Machine-learning estimates, not calculations

Crystal	Method	Remark	Work of separation per unit area [J/m^2]
RuO2 (100)/Pt3Si (10-1) junction	ML-r2SCAN+rVV10	-	2.14
ScTe (10-10)/Th2N2Te (101) junction	ML-r2SCAN+rVV10	this method failed a lab check: work of separation	0.7
Ni3Se2 (01-12)/LaRh2 (100) junction	ML-r2SCAN+rVV10	-	2.63
VP (10-10)/Nb2AlC (0001) junction	ML-r2SCAN+rVV10	-	4.02